Surrogate-model predictions for known or invented materials (not calculations)

Calculations on a GaRbS₂(010) slab (C2/c, #15) with ML-DFT-r2SCAN yield an E_vac − E_VBM of 4.9 eV.

Calculations on RbKH₇F₉ (P3m1, #156) with ML-DFT-HSE06 yield a predicted E_gap of 9.7 eV.

Calculations on YAu on CdS(0001) with ML-DFT-r2SCAN yield an interface energy E_int of -1.8 J m-2.

With ML-DFT-r2SCAN, we obtain for Zr₂O₃ (Pbam, #55) a directionally averaged lattice thermal conductivity κ_l at 300 K for a monoisotopic composition (Peierls–Boltzmann equation, r2SCAN) of 17 W/(m·K).